At the ML-r²SCAN+rVV10 level, the MoSi2(110)/single-layer antimonene contact shows an ideal work of separation (unrelaxed) of 1.4 J m-2. According to ML-r²SCAN+rVV10, the Tl(0001)/single-layer BiOCl contact has an ideal work of separation (unrelaxed) of 0.3 J m-2. According to ML-r²SCAN+rVV10, the Ru(10-11)/single-layer arsenene contact has an ideal work of separation (unrelaxed) of 2.9 J m-2. At the ML-r²SCAN+rVV10 level, the Cd(0001)/single-layer ZrNCl contact shows an ideal work of separation (unrelaxed) of 0.4 J m-2. At the ML-r²SCAN+rVV10 level, the Ag(110)/single-layer MoSi2N4 contact shows an ideal work of separation (unrelaxed) of 0.4 J m-2. At the ML-r²SCAN+rVV10 level, monolayer MoSSe (S side down) on Sb(0001) shows an ideal work of separation (unrelaxed) of 0.3 J m-2. At the ML-r²SCAN+rVV10 level, the ZrSiS/single-layer MoTe2 contact shows an ideal work of separation (unrelaxed) of 0.3 J m-2. At the ML-r²SCAN+rVV10 level, the ZrSiSe/single-layer Bi2Se3 contact shows an ideal work of separation (unrelaxed) of 0.3 J m-2.